Estimates for ideal, clean interfaces

{"formula": "barium hexafluorostannate (011̄2) (R3̄) with a cobalt monogermanide (100) (C2/m) overlayer", "xc": "surrogate r²SCAN+rVV10", "remark": "this method failed a lab check: work of separation", "work of separation per unit area [J m⁻²]": 0.48}
{"formula": "SnF₃(100) (Fm3̄m) with a lead zirconate (001) (Pbam) overlayer", "xc": "surrogate r²SCAN+rVV10", "work of separation per unit area [J m⁻²]": 0.99}
{"formula": "tungsten diselenide (0001) (P6₃/mmc) with a molybdenum digermanide (100) (Pnma) overlayer", "xc": "surrogate r²SCAN+rVV10", "remark": "this method failed a lab check: work of separation", "work of separation per unit area [J m⁻²]": 0.37}
{"formula": "Im-3m W(111) on R-3m KLaO2(0001)", "xc": "surrogate r²SCAN+rVV10", "remark": "this method failed a lab check: work of separation", "work of separation per unit area [J m⁻²]": 0.42}
{"formula": "magnesium stannide (110) (Fm3̄m) with a zinc aluminate (110) (Fd3̄m) overlayer", "xc": "surrogate r²SCAN+rVV10", "work of separation per unit area [J m⁻²]": 1.28}
{"formula": "interface between aluminum(111) and B-type pentoxide-type tantalum pentoxide (111)", "xc": "surrogate r²SCAN+rVV10", "remark": "this method failed a lab check: a work of adhesion's change between two substrates", "interface separation energy [J m⁻²]": 1.03}
{"formula": "YPd₃(100) (Pm3̄m) with a lutetium(0001) (P6₃/mmc) overlayer", "xc": "surrogate r²SCAN+rVV10", "work of separation per unit area [J m⁻²]": 4.5}
{"formula": "beryllium aluminate (100) (Pnma) with a copper aluminum oxide (011̄2) (R3̄m) overlayer", "xc": "surrogate r²SCAN+rVV10", "work of separation per unit area [J m⁻²]": 1.24}
{"formula": "F-43m ZnTe(110) on R-3m KYS2(10-14)", "xc": "surrogate r²SCAN+rVV10", "work of separation per unit area [J m⁻²]": 0.42}
{"formula": "Ti₂AlN(0001) (P6₃/mmc) with an iron platinum (100) (P4/mmm) overlayer", "xc": "surrogate r²SCAN+rVV10", "work of separation per unit area [J m⁻²]": 4.96}
{"formula": "silicon triboride (010) (Imma) with a lanthanum indate (001) (Pnma) overlayer", "xc": "surrogate r²SCAN+rVV10", "work of separation per unit area [J m⁻²]": 2.15}
{"formula": "RbLaSe₂(101̄4) (R3̄m) with a NdPt₂(110) (Fd3̄m) overlayer", "xc": "surrogate r²SCAN+rVV10", "remark": "this method failed a lab check: work of separation", "work of separation per unit area [J m⁻²]": 1.1}
{"formula": "silica(100) (P4₁2₁2) with a SrMg(110) (Pm3̄m) overlayer", "xc": "surrogate r²SCAN+rVV10", "remark": "this method failed a lab check: work of separation", "work of separation per unit area [J m⁻²]": 2.79}
{"formula": "NaRhO₂(101̄4) (R3̄m) with a scandium vanadate (110) (I4₁/amd) overlayer", "xc": "surrogate r²SCAN+rVV10", "work of separation per unit area [J m⁻²]": 1.06}
{"formula": "LaNi₂(111) (Fd3̄m) with an yttrium monosilicide (010) (Cmcm) overlayer", "xc": "surrogate r²SCAN+rVV10", "work of separation per unit area [J m⁻²]": 1.99}
{"formula": "I4/m Ti5Te4(110) on Fd-3m C(100)", "xc": "surrogate r²SCAN+rVV10", "remark": "this method failed a lab check: work of separation", "work of separation per unit area [J m⁻²]": 1.89}
{"formula": "Pm-3m LaZn(111) on R-3c NdAlO3(0001)", "xc": "surrogate r²SCAN+rVV10", "remark": "this method failed a lab check: work of separation", "work of separation per unit area [J m⁻²]": 1.69}
{"formula": "titanium monosilicide (110) (Pnma) with an indium bismuthide (102) (P4/nmm) overlayer", "xc": "surrogate r²SCAN+rVV10", "work of separation per unit area [J m⁻²]": 1.29}
{"formula": "zinc oxide (101̄0) (P6₃mc) with a Li₂CeN₂(0001) (P3̄m1) overlayer", "xc": "surrogate r²SCAN+rVV10", "work of separation per unit area [J m⁻²]": 1.33}
{"formula": "F-43m InAs(110) on I-42m Cu2CdSnTe4(001)", "xc": "surrogate r²SCAN+rVV10", "work of separation per unit area [J m⁻²]": 0.43}
{"formula": "Fm-3m Co2MnGa(100) on I4/mmm VNi3(101)", "xc": "surrogate r²SCAN+rVV10", "work of separation per unit area [J m⁻²]": 5.39}
{"formula": "interface between hafnium(0001) and scheelite-type hafnium germanate (001)", "xc": "surrogate r²SCAN+rVV10", "remark": "this method failed a lab check: a work of adhesion's change between two substrates", "interface separation energy [J m⁻²]": 3.58}
{"formula": "boron phosphide (110) (F4̄3m) with a TiTc(100) (Pm3̄m) overlayer", "xc": "surrogate r²SCAN+rVV10", "remark": "this method failed a lab check: work of separation", "work of separation per unit area [J m⁻²]": 4.26}
{"formula": "BaAgSb(0001) (P6₃/mmc) with a niobium(110) (Im3̄m) overlayer", "xc": "surrogate r²SCAN+rVV10", "remark": "this method failed a lab check: work of separation", "work of separation per unit area [J m⁻²]": 0.62}
{"formula": "ruthenium diantimonide (010) (Pnnm) with an indium monotelluride (100) (Fm3̄m) overlayer", "xc": "surrogate r²SCAN+rVV10", "remark": "this method failed a lab check: work of separation", "work of separation per unit area [J m⁻²]": 0.92}
{"formula": "Tl(0001) on TaN-ended TaN(10−11) (tungsten carbide structure)", "xc": "surrogate r²SCAN+rVV10", "remark": "this method has passed no lab check, and failed one on pairs that react", "interface separation energy [J m⁻²]": 1.55}
{"formula": "cobalt disilicide (111) (Fm3̄m) with a PrHg(100) (Pm3̄m) overlayer", "xc": "surrogate r²SCAN+rVV10", "work of separation per unit area [J m⁻²]": 3.21}
{"formula": "R-3m PtCoO2(0001) on I41/amd TiO2(101)", "xc": "surrogate r²SCAN+rVV10", "remark": "this method failed a lab check: work of separation", "work of separation per unit area [J m⁻²]": 2.43}
{"formula": "interface between cobalt aluminide (110) and orthorhombic perovskite-type sodium tantalate (120)", "xc": "surrogate r²SCAN+rVV10", "remark": "this method failed a lab check: a work of adhesion's change between two substrates", "interface separation energy [J m⁻²]": 0.86}
{"formula": "calcium hydride (011) (Pnma) with a cobalt monogermanide (001) (C2/m) overlayer", "xc": "surrogate r²SCAN+rVV10", "remark": "this method failed a lab check: work of separation", "work of separation per unit area [J m⁻²]": 2.31}
{"formula": "niobium phosphide (101) (I4₁md) with a Ta₄AlC₃(0001) (P6₃/mmc) overlayer", "xc": "surrogate r²SCAN+rVV10", "work of separation per unit area [J m⁻²]": 4.26}
{"formula": "Pm-3m CsPbCl3(100) on I4/mmm Sr4As2O(001)", "xc": "surrogate r²SCAN+rVV10", "work of separation per unit area [J m⁻²]": 0.86}